## 8H hexagonal perovskite Ba2CrTaO6
ML-r2SCAN results
hole effective mass m_h*: 7.3 m0

## GaNbO4 (gallium niobium oxide) in No. 2, C_i
an ML model of the study of a defect (r2SCAN, against HSE06's band edges) results
remark: further charges may be stable
defect formation energy for a midgap Fermi level, minimized over the allowed atomic chemical potentials: 1.92 eV

## In0.8125Al0.1875As/In0.875Ga0.125As0.5P0.5 on GaP0.5625Sb0.4375(001)
ML-HSE06 with spin–orbit coupling results
remark: this method failed a lab check
E_v(In0.8125Al0.1875As) - E_v(In0.875Ga0.125As0.5P0.5): 0.17 eV

## LiErS2 (lithium erbium sulfide) in No. 166
ML-DD-r2SCANH with spin-orbit coupling results
remark: 4f levels left out
predicted bandgap energy: 3.50 eV

## TiN (100)/ML PtSe2 junction
ML-r2SCAN+rVV10 with HSE06 band edges results
remark: this method failed a lab check
Schottky barrier height for electrons: 0.49 eV

## Sc2Ru intermetallic in No. 164, (01-12)-oriented surface
ML-r2SCAN+rVV10 results
workfunction: 3.33 eV

## 3C-SiC (110) covered by ErZn12
ML-r2SCAN with HSE06 band edges results
remark: this method failed a lab check; 4f levels left out
Schottky barrier height for electrons: 0.76 eV

## Ge3Te2Se in P-3m1, (10-10) surface
ML-r2SCAN+rVV10 results
surface formation energy: 0.41 J/m2

## Fm-3m SrF2(111) on Fd-3m Si(100), fit 2
ML-r2SCAN+rVV10 with HSE06 band edges results
E_v(SrF2) - E_v(Si): -5.83 eV

## PrOBr (001)/TiN (100) junction
ML-r2SCAN+rVV10 results
remark: this method failed a lab check
interface separation energy: 0.46 J/m2

## Sn (100)/B-terminated HfB2 (0001)
ML-r2SCAN+rVV10 results
remark: this method failed a lab check
work of interfacial separation per unit area: 2.28 J/m2

## Nb3B4 (011) on a Li2ZrF6 (10-10) substrate
ML-r2SCAN+rVV10 with HSE06 band edges results
remark: this method failed a lab check
Schottky barrier height for electrons: 1.41 eV

## Na2GeTe3 in No. 36
ML-r2SCAN results
predicted bandgap energy: 1.11 eV

## CrHf/a-HfO2 gate stack
ML-r2SCAN results
remark: a learned potential made the glass
rigid work of separation: 3.68 J/m2

## junction between In0.0625Ga0.9375As and Al0.9375Ga0.0625As, pseudomorphic on In0.0625Ga0.9375As(001)
ML-HSE06 with spin–orbit coupling results
remark: this method failed a lab check
E_c(Al0.9375Ga0.0625As) - E_c(In0.0625Ga0.9375As): 0.26 eV

## Ca11InSb9 (calcium indium antimonide) in No. 45
ML-r2SCAN+rVV10 results
hole effective mass m_h*: 0.44 m0

## SrZr(VO4)2 in No. 164, (0001)-oriented surface
ML-r2SCAN results
ionization potential: 6.09 eV

## GaFeAu intermetallic in No. 150
ML-r2SCAN+rVV10 results
shear modulus G: 35.1 GPa

## amorphous Sb0.28Te0.28Se0.23Ge0.21
ML-r2SCAN+rVV10 results
remark: a learned potential made the glass
density: 5.47 g/cm3

## La8Cu2CS4N in R-3m
ML-r2SCAN results
plasma frequency: 2.25 eV

## BaWO4 (barium tungsten oxide) in No. 88, temp. 300 K
ML-r2SCAN results
monoisotopic lattice thermal conductivity: 2.51 W m-1 K-1

## Fe in Fm-3m, dilute Al solute
ML-r2SCAN results
heat of solution with respect to the pure elemental solute: -0.72 eV

## Ru in No. 194, magnesium dissolved at low concentration
ML-r2SCAN results
heat of solution with respect to the pure elemental solute: 0.97 eV

## Cs5KTi2O7 (cesium potassium titanium oxide) in No. 4
ML-r2SCAN results
bulk elastic modulus: 29.4 GPa

## ScCoSi2IrPd2 in No. 187
ML-r2SCAN results
electron-phonon resistivity at 300 K: 36.8 uOhm cm

## ZnTe (001) covered by Nb6C5
ML-r2SCAN results
γ_int: 1.30 J/m2

## BeGeN2 in No. 33
ML-r2SCAN, quasi-harmonic to first order results
r2SCAN-calculated average linear thermal expansivity at T = 300 K: 4.1 10⁻⁶/K

## Zr3NiSc2O (zirconium nickel scandium oxide) in No. 227, one scandium and one nickel atom with their lattice sites swapped, charge: 0
ML-r2SCAN results
formation energy of a close antisite pair: 2.34 eV

## BaCa2P2 (barium calcium phosphide) in No. 164, Ca_i
ML-HSE06 results
remark: further charges may be stable
ε(0/+1) − E_v: 2.17 eV

## Li2BaPbO4 (lithium barium lead oxide) in No. 121
ML-r2SCAN results
orientation-averaged linear expansion coefficient α(300 K): 16.5 10⁻⁶/K

## Ge19H15NOS2 in No. 4
ML-r2SCAN+rVV10 results
m_e*: 0.79 m0

## Fm-3m RbCl(100) on Fm-3m CaO(100)
ML-r2SCAN+rVV10 results
remark: this method failed a lab check
interface separation energy: 0.29 J/m2